Machine-learned estimates follow: all values approximate what the named method would give, and none is a calculation or measurement. Some random noise has been added.

At the ML-predicted r²SCAN level, the segregation energy (negative when the best interface site is more stable than a site inside the semiconductor) for the Zr_i defect at the junction of a-HfO2 and Ge (100) (remark: an idealized interface; a learned potential made the glass) is -5.44 eV.
Property: segregation energy (negative when the best interface site is more stable than a site inside the semiconductor); system: the Au interstitial at the interface between CaSi and Si (110) (remark: an idealized interface); ML-predicted r²SCAN value: -1.6 eV.
Within the ML-predicted r²SCAN approximation, the interfacial segregation energy for the As_Si substitutional defect at the interface of BaGe6 on Si (100) (remark: an idealized interface) takes the value -1.47 eV.
The table lists the ML-predicted r²SCAN interface segregation energy (lowest-energy interface site minus semiconductor bulk site) for a substitutional N atom at the interface of TaRh3 on Si (100) (remark: an idealized interface) as about -3.64 eV.
With the ML-predicted r²SCAN functional, the solute segregation energy (energy with the dopant at its preferred interface site less that with it in the semiconductor) for the S_Ge substitutional defect in the interfacial region of ScPd/Ge (100) (remark: an idealized interface) works out to -4.0 eV.
What does ML-predicted r²SCAN give for the best-site segregation energy of an interface between ZrGe and Ge (100) containing Fe at an interstitial site (remark: an idealized interface)? -3.6 eV.
Within the ML-predicted r²SCAN approximation, the segregation energy (negative when the best interface site is more stable than a site inside the semiconductor) for CaAl2 on Si (111) with an extra B atom between lattice sites at the interface (remark: an idealized interface) takes the value -2.3 eV.
The value we adopt for the ML-predicted r²SCAN minimum segregation energy (interface minus semiconductor interior, at the most favourable site) of substitutional As on the Si site at the interface of Mo3Ge (A15) on Si (100) (remark: an idealized interface) is -0.9 eV.
Modelling Pt2Si on Si (111) with one Ga atom in place of a host Si atom at the interface (remark: an idealized interface) with ML-predicted r²SCAN, one finds that the segregation energy (negative when the best interface site is more stable than a site inside the semiconductor) is about -0.2 eV.
The segregation energy (best interface site versus semiconductor bulk, negative values favour pile-up) for a single Mo interstitial at the Si (110) face beneath a layer of Ta5B6 (remark: an idealized interface), according to ML-predicted r²SCAN, is -1.0 eV.
In this work, the dopant segregation energy for the Au/SiGe (100) heterointerface hosting Fe at an interstitial site (remark: an idealized interface) at the ML-predicted r²SCAN level is -0.9 eV.
Turning to an interstitial S atom at the interface that Si (111) forms with Ca (remark: an idealized interface), the ML-predicted r²SCAN segregation energy (minimum dopant energy over interface sites minus its energy within the semiconductor) amounts to about -4.9 eV.
Within ML-predicted r²SCAN, the solute segregation energy (energy with the dopant at its preferred interface site less that with it in the semiconductor) for a single Mo interstitial at the interface that Si (110) forms with Pt2Si (remark: an idealized interface) comes to about -2.2 eV.
For an interface between Sc3Si5 and SiGe (110) containing interstitial vanadium (remark: an idealized interface), the interfacial dopant segregation energy at the ML-predicted r²SCAN level of theory is -2.5 eV.
For the Ti/Si (110) heterointerface hosting a single Ag interstitial (remark: an idealized interface), we find the ML-predicted r²SCAN best-site segregation energy (interface minus semiconductor interior) to be -2.36 eV.
Question: For the Mg-on-Si substitution at the interface that Si (100) forms with ScNiGa2 (remark: an idealized interface), what is the interface segregation energy (lowest-energy interface site minus semiconductor bulk site) in ML-predicted r²SCAN? Answer: about -2.9 eV.
